Approximate values from a learned model (not simulated directly)

ML-r²SCAN with HSE06 band edges run on monoclinic O5 Pt1 Y2 [C2/m, #12], Y self-interstitial (remark: further charges may be stable) finished: charge-state transition level (1+/0) referenced to the VBM = 1.95 eV
ML-HSE run on cubic Hg1 Mg3 Se4 [P-43m, #215], Se antisite on the Hg site (remark: further charges may be stable) finished: charge-state transition level (1+/0) referenced to the VBM = 0.73 eV